Estimated by a model fitted to DFT

| Compound | Space group | System | Functional | Remark | Result |
|---|---|---|---|---|---|
| wurtzite GaN | - | complex of the Cr_i defect and the Ga vacancy at nearest-neighbour separation | estimated HSE06 | - | complex binding energy, v_Ga(-1) + Cr_i(+2) → v_Ga–Cr_i(+1) 4.74 eV |
| 4H-SiC | - | F on the C sublattice and F at a site normally held by C side by side | ML-estimated HSE06 | - | binding energy (positive if they attract) (between neutral defects) 2.36 eV |
| zinc-blende GaSb | F-43m | F at a site normally held by Sb as a nearest neighbour of one Be atom in place of a host Ga atom | ML-HSE06 | - | energy lowering upon pairing, Be_Ga(-1) + F_Sb(0) → Be_Ga–F_Sb(-1) 0.34 eV |
| m-HfO2 | - | 1NN complex of the Li interstitial with an extra F atom between lattice sites | surrogate HSE06 | shallow levels aren't counted | (+1/0) level measured from the valence band maximum 1.04 eV |
| TiO2 | - | +5 state of interstitially diffusing Ta, anatase | ML-predicted r2SCAN | - | rate-limiting migration barrier 2.26 eV |
| C | Fd-3m | vacancy of C next to interstitial F | ML-predicted HSE06 | - | binding energy evaluated at the valence band's top 5.55 eV |
| α-quartz SiO2 | P3221 | Re substituting for Si paired with B at a site normally held by Si at nearest-neighbour distance | ML-predicted HSE06 | shallow levels aren't counted | E(0/-1) − E_VBM 5.32 eV |
| CaF2 | Fm-3m | Mg_Ca-N_F complex | ML-predicted HSE06 | - | energy gain upon Mg_Ca(0) + N_F(-1) → Mg_Ca–N_F(-1) 0.44 eV |
| bulk 2H-MoS2 | - | Te in interstitial configuration in charge state -2 | ML-r2SCAN | - | kinetic barrier to long-range diffusion 1.27 eV |
| sinoite (Si2N2O) | - | Ti occupying one Si site and the Cr_i defect on neighbouring sites | ML-HSE06 | shallow levels aren't counted | energy of the -1/-2 transition above the valence band top 6.08 eV |
| Hf0.5Zr0.5O2 in hafnia's polar orthorhombic form, with Hf and Zr in alternate (001) planes | - | Mg in place of one Hf atom paired with a Ti_Zr substitution | ML-estimated HSE06 | - | binding energy evaluated at mid-gap 0.2 eV |
| h-BN | - | O occupying one N site and one F atom in place of a host N atom on neighbouring sites | estimated HSE06 | shallow levels aren't counted | transition level above valence band (+1/0) 3.84 eV |
| Ge | Fd-3m | Ti(Ge) diffusing via V(Ge) [-2], diamond-cubic | ML-predicted HSE06 | - | migration enthalpy 1.44 eV |
| silicon | - | Co atom at an interstitial site beside a Te_Si substitution | surrogate HSE06 | shallow levels aren't counted | +1/0 charge-state transition energy above the VBM 1.1 eV |
| crystalline InGaZnO4, with Ga and Zn ordered in rows | - | one B atom in place of a host In atom paired with the Zn vacancy at nearest-neighbour distance | surrogate HSE06 | - | binding energy (positive if they attract) (Fermi level at mid-gap) 0.31 eV |
| sphalerite (ZnS) | - | interstitial H next to interstitial O | estimated HSE06 | - | association energy for H_i(+1) + O_i(-2) → H_i–O_i(-1) 1.77 eV |
| θ-Al2O3 | - | Li_Al-Cl_i pair | ML-predicted HSE06 | - | pair binding energy (Li_Al(+1) + Cl_i(+2) → Li_Al–Cl_i(+3)) 1.54 eV |
| Cu2O | Pn-3m | Ti_i^+2, cuprite | ML-estimated r2SCAN | - | activation energy for migration 0.89 eV |
| AlN | P63mc | B migration by the interstitial mechanism, wurtzite, charge +1 | ML-r2SCAN | - | migration energy 1.24 eV |
| beta-Si3N4 | - | complex of a Fe_Si substitution and indium at a silicon site | surrogate HSE06 | shallow levels aren't counted | transition level above valence band (-1/-2) 1.93 eV |
| 2H-WSe2 | - | La on W's site next to P on Se's site | ML-HSE06 | shallow levels aren't counted | ε(+1/0) − E_V 0.07 eV |
| A-type La2O3 | - | defect pair of a vanadium interstitial and a H interstitial | ML-hybrid DFT (HSE06) | shallow levels aren't counted | transition level above valence band (+1/0) 3.56 eV |
| cubic Y2O3 | - | nearest-neighbor pair of interstitial K and a Zr_Y substitution | ML-predicted HSE06 | - | energy released by the reaction Zr_Y(0) + K_i(+1) → Zr_Y–K_i(+1) 0.24 eV |
| rock-salt MgO | - | complex of arsenic at an oxygen site and fluorine on the oxygen site | surrogate HSE06 | shallow levels aren't counted | thermodynamic +3/+2 level above the valence band 0.82 eV |
| bulk 2H-WS2 | - | nearest-neighbour configuration of O occupying one S site and Ag on the W sublattice | surrogate HSE06 | shallow levels aren't counted | -2/-3 thermodynamic level (from VBM) 1.41 eV |
| BAs | F-43m | Ca migration by the interstitial mechanism, zinc-blende, charge +2 | estimated r2SCAN | - | migration energy 1.94 eV |
| β-Ga2O3 | - | complex of substitutional Nb on the Ga site and the Al_Ga substitutional defect at nearest-neighbour separation | ML-HSE06 | shallow levels aren't counted | +2/+1 charge-state transition energy above the VBM 2.8 eV |
| zinc-blende InP | - | C on In's site next to Cu on In's site | surrogate HSE06 | shallow levels aren't counted | transition level for 0/-1 relative to the VBM 0.34 eV |
| zinc-blende GaP | - | Ag on Ga's site next to Ta on Ga's site | ML-HSE06 | - | defect-pair binding energy for Ag_Ga(-1) + Ta_Ga(+2) → Ag_Ga–Ta_Ga(+1) 0.82 eV |
| m-ZrO2 | - | substitutional Zn on the Zr site as a nearest neighbour of the N_O substitutional defect | surrogate HSE06 | - | binding energy of the neutral pair 3.34 eV |
| quartz-type GeO2 | - | Ga on Ge's site next to P on O's site | ML-HSE06 | shallow levels aren't counted | thermodynamic +2/+1 level above the valence band 2.46 eV |
| wurtzite ZnO | P63mc | Al on the Zn sublattice and a single B atom replacing Zn on neighbouring sites | surrogate HSE06 | - | charge-neutral pair binding energy -0.49 eV |